Values estimated by a neural network for known or invented materials (not simulated directly):

orthorhombic NaAlH4 [Pnma]
functional: ML-r2SCAN + SOC
energy separation of the spin-split conduction bands: 0.0 meV

monoclinic KCd3BiCl10 [C2/c]
functional: ML-r2SCAN + SOC
energy separation of the spin-split conduction bands: 0.0 meV

monoclinic C2H5N4Cl [P2_1]
functional: ML-r2SCAN + SOC
energy separation of the spin-split conduction bands: 0.1 meV

triclinic Pd2Cr2O7 [P-1]
functional: ML-r2SCAN + SOC
energy separation of the spin-split conduction bands: 0.0 meV

orthorhombic KRb2I3 [Immm]
functional: ML-r2SCAN + SOC
energy separation of the spin-split conduction bands: 0.0 meV

tetragonal Na2BaBr4 [P4_2/ncm]
functional: ML-r2SCAN + SOC
energy separation of the spin-split conduction bands: 0.0 meV

orthorhombic BaAuInS3 [Cmcm]
functional: ML-r2SCAN + SOC
energy separation of the spin-split conduction bands: 0.0 meV

tetragonal CsKNa2S2 [P4mm]
functional: ML-r2SCAN + SOC
energy separation of the spin-split conduction bands: 0.0 meV

orthorhombic BaSrLaAlSe5 [Fmmm]
functional: ML-r2SCAN + SOC
energy separation of the spin-split conduction bands: 0.0 meV

orthorhombic Sr5Nb2O10 [Cmc2_1]
functional: ML-r2SCAN + SOC
energy separation of the spin-split conduction bands: 0.0 meV

monoclinic Bi5O7(NO3) [P2_1/c]
functional: ML-r2SCAN + SOC
energy separation of the spin-split conduction bands: 0.0 meV

triclinic NdGaO3 [P-1]
functional: ML-r2SCAN + SOC
energy separation of the spin-split conduction bands: 0.0 meV

orthorhombic CdGa2Se2Te2 [Cccm]
functional: ML-r2SCAN + SOC
energy separation of the spin-split conduction bands: 0.0 meV

orthorhombic Mg10As3P3CO27 [Pnma]
functional: ML-r2SCAN + SOC
energy separation of the spin-split conduction bands: 0.0 meV

orthorhombic BaSrTe2 [Pbcn]
functional: ML-r2SCAN + SOC
energy separation of the spin-split conduction bands: 0.0 meV

rhombohedral NaAsF6 [R-3]
functional: ML-r2SCAN + SOC
energy separation of the spin-split conduction bands: 0.0 meV